Compound & Theory & Remark & Result \\
\hline
SrHf0.25Ge0.75O3/Sr0.5Pb0.5SnO3 on SrTiO3(001) & an ML model of a dielectric-dependent hybrid with spin–orbit coupling & this method failed a lab check & conduction band offset E$_c$(Sr$_{0.5}$Pb$_{0.5}$SnO$_3$) − E$_c$(SrHf$_{0.25}$Ge$_{0.75}$O$_3$) -0.6 eV \\
β-Al0.5In0.25Ga1.25O3/β-Al1.5In0.5O3 on β-Al0.5In0.5GaO3(010) & an ML model of a dielectric-dependent hybrid with spin–orbit coupling & this method failed a lab check & conduction band offset E$_c$(β-Al$_{1.5}$In$_{0.5}$O$_3$) − E$_c$(β-Al$_{0.5}$In$_{0.25}$Ga$_{1.25}$O$_3$) 0.6 eV \\